Machine-learning estimates, not calculations

[surrogate HSE06] monoclinic HfO2, single Mn interstitial and substitutional Y on the Hf site on neighbouring sites: complex binding energy, Y_Hf(-1) + Mn_i(+4) → Y_Hf–Mn_i(+3) = 1.16 eV